Machine-learning estimates, not calculations

Q: What does ML-DFT-HSE06 give for F on O's site next to interstitial vanadium (V, which isn't a vacancy) in monoclinic HfO2 (P21/c)?
A: The pair binding energy (energy released on pairing) for (F_O–vanadium_i)^{1+} from F_O^{1+} + vanadium_i^{0} is 0.09 eV.